Neural-network predictions for materials that may not exist (not simulated directly):

- Fm-3m NdS(100)/I-42d AgGaTe2(101), coincidence cell 2: ML-r2SCAN+rVV10 (remark: this method failed a lab check) work per unit area to separate the interface into two free surfaces 1.00 J/m2
- Fm-3m Ba2MgWO6(111)/Fm-3m CaO(100): ML-r2SCAN+rVV10 (remark: this method failed a lab check) work per unit area to separate the interface into two free surfaces 1.03 J/m2
- Ni7Fe2Ga2 in P4_2/nmc: ML-r²SCAN plasma frequency 4.18 eV
- Sb4Ge3O12 in I-43d: ML-HSE predicted energy gap 4.91 eV
- interface of InxGa1−xAs (x = 0.5) with AlAs1−xPx (x = 0.0625), (001) orientation, at the in-plane lattice constant of In0.625Al0.375P: ML-HSE06 + spin-orbit coupling (remark: this method failed a lab check) valence band offset Ev(In0.5Ga0.5As) − Ev(AlAs0.9375P0.0625) 0.66 eV
- YCu8Zn4 in I4/mmm: ML-r²SCAN K0 125 GPa
- Bi2Ga4S9 in P21/m, neutral S vacancy, S-rich: ML-HSE06+D3 defect formation enthalpy ΔHf 2.01 eV
- Sr2Mo2O5 in C2/m: ML-r²SCAN ΔEf -2.42 eV/atom
- Cd2Hf5N8 in Cc, (111) surface: ML-r²SCAN specific surface energy 1.56 J/m2
- Ca2HgO2Br2 in C2/m: ML-HSE predicted energy gap 4.51 eV
- I-42d CuAlSe2(110) on C2/c LuNbO4(110): ML-r2SCAN+rVV10 with HSE06 band edges valence band offset Ev(CuAlSe2) − Ev(LuNbO4) 2.69 eV
- Ir5Au2In5 in Pm-3m: ML-HSE predicted energy gap 0.00 eV
- Sr2GeTe3 in Cmcm, (130) surface: ML-r2SCAN+rVV10 VBM depth below vacuum 4.30 eV
- Rh(111) on KCl(001) (rock salt structure): ML-r2SCAN+rVV10 (remark: this method failed a lab check) reversible work per unit area to separate the interface into two free surfaces 0.52 J/m2
- RaThInP3 in Cmcm: ML-r²SCAN effective mass of holes 0.80 m0
- interface of ZnxCd1−xSe (x = 0.375) with CdS1−xSex (x = 0.125), (110) orientation, at the in-plane lattice constant of Ge: ML-HSE06 + spin-orbit coupling (remark: this method failed a lab check) valence band offset Ev(Zn0.375Cd0.625Se) − Ev(CdS0.875Se0.125) 0.53 eV
- P2_1/c As2S3(010) covered by P6/mmm TaB2(0001): ML-r2SCAN+rVV10 with HSE06 band edges (remark: this method failed a lab check) barrier height ΦBn 1.75 eV
- 1L-Bi2Se3 contacted by Rh(111): ML-r2SCAN+rVV10 with HSE06 band edges (remark: this method failed a lab check) barrier height ΦBn -0.66 eV
- Cd5(AsO4)3Cl in P6_3/m, (0001) surface: ML-r²SCAN specific surface energy 0.45 J/m2
- P-4m2 InGaSb2(100) [zincblende (110)] on a Pnma Sr3GeO(010) substrate: ML-r2SCAN+rVV10 with HSE06 band edges valence band offset Ev(InGaSb2) − Ev(Sr3GeO) -0.23 eV
- Cr2PdZn2 in I4/mmm: ML-r²SCAN ΔEf -0.15 eV/atom
- crystalline Cu–a-ZrO2 interface, with 4.5 interfacial O atoms per nm²: ML-r²SCAN (remark: a learned potential made the glass; this method failed a lab check) effective work function 5.38 eV
- BSe2I in I2_12_12_1, (013) surface: ML-r²SCAN specific surface energy 0.08 J/m2
- Sc6CoRh in P-6m2: ML-r²SCAN shear elastic modulus 23.1 GPa
- PtSbS in P2_13: ML-r2SCAN+rVV10 K0 119 GPa
- MgCdZn2O4 in I-42m, neutral oxygen monovacancy (V_{O}), at the O-rich extreme: ML-r²SCAN defect formation enthalpy ΔHf 3.87 eV
- strontium metatantalate in I4/mmm, strontium self-interstitial (Sr_{i}): ML-r2SCAN+rVV10 with HSE06 band edges (remark: further charges may be stable) (1+/0) CTL above the VBM 3.76 eV
- P6_3/mmc Mg(0001)/Fm-3m Rb2O(100): ML-r2SCAN+rVV10 (remark: this method failed a lab check) work per unit area to separate the interface into two free surfaces 0.30 J/m2
- Rh(111) coating on NaTaO3(120): ML-r2SCAN+rVV10 with HSE06 band edges barrier height ΦBn 0.72 eV
- AgHgGaTe3 in C2221, neutral Ag vacancy, Ag-rich: ML-r2SCAN+rVV10 defect formation enthalpy ΔHf 0.39 eV
- amorphous Sb56Ti44 oxide: an ML model of a learned potential specific mass 4.41 g/cm3
- SrHfSnS5 in C2/m: ML-r²SCAN effective mass of holes 0.99 m0